Ba2ZnN2(001)/Ba2SnO4(001) / ML-r²SCAN+rVV10 with HSE06 band edges / conduction offset (film less substrate) -0.71 eV
Fm-3m SrS(100) on R-3m LiCoO2(10-14) / ML-r²SCAN+rVV10 with HSE06 band edges / conduction offset (film less substrate) -0.20 eV
Gd3NbO7(010)/Ba3P14(010) / ML-r²SCAN+rVV10 with HSE06 band edges (remark: 4f levels left out) / conduction offset (film less substrate) 0.33 eV
SrSi6N8(010)/CaNb2O6(100) / ML-r²SCAN+rVV10 with HSE06 band edges / conduction offset (film less substrate) 0.50 eV